Estimates only: a machine-learned model predicted what each named method would give, and no value below is a calculation or measurement. Some random noise has been added.

When the Gd$_{3}$Si$_{5}$ (AlB2 type with ordered vacancies)/SiGe(100) heterointerface hosting a substitutional indium atom (remark: an idealized interface) is treated with ML-DFT-r2SCAN, the interfacial dopant segregation energy is about -0.9 eV.
Estimated work of separation for the Au(111)/Nb-terminated NbB$_{2}$(0001) interface after the addition of 11.0 fluorine atoms per square nanometre (remark: this method has passed no lab check, and failed one on pairs that react) (ML-r2SCAN+rVV10): about 0.24 J/m^2.
This section concerns Re on Ge's site next to interstitial Zn in diamond-cubic Ge (Fd-3m), whose binding energy of the complex for neutral pair from neutral constituents (isolated defects minus complex) in ML-DFT-HSE06 is about 2.65 eV.
Property: binding energy (positive if they attract) (between neutral defects); system: the complex formed by an yttrium dopant on an aluminum site and the oxygen self-interstitial in theta-Al2O3; ML-DFT-HSE06 value: 0.55 eV.
According to ML-DFT-r2SCAN, the dopant segregation energy (best interface site relative to the semiconductor interior, negative if the interface is preferred) for a substitutional arsenic atom at the junction of YH$_{2}$ (relaxed from COD 9009050) and Si(100) (remark: an idealized interface) equals about -1.03 eV.
The relaxed work of adhesion for a film of Ni(001) on TiO2-terminated SrTiO$_{3}$(001) with 1.3e15 atoms/cm² of carbon at the interface (remark: not checked against measurements), according to ML-DFT-r2SCAN, is 0.4 J/m^2.
Modelling the Mg–N complex (MgZn–NTe) in zinc-blende ZnTe with ML-DFT-HSE06, one finds that the binding energy (positive if they attract) (between neutral defects) is 0.88 eV.
